Machine-learning estimates, not calculations

estimated r²SCAN+rVV10 run on cubic Ge(110)/orthorhombic MgGeN2(010) finished: interfacial work of separation = 1.92 J/m^2